# Predictions of a model fitted to DFT for possibly hypothetical materials

With ML-HSE06 hybrid DFT, we obtain for Rb3Ce2SnS6 (C2/m) a predicted E_gap of 0.1 eV.

Calculations on orthorhombic NaTi2O5 (Cmcm, no. 63) with ML-HSE06 hybrid DFT yield a predicted E_gap of 1.2 eV.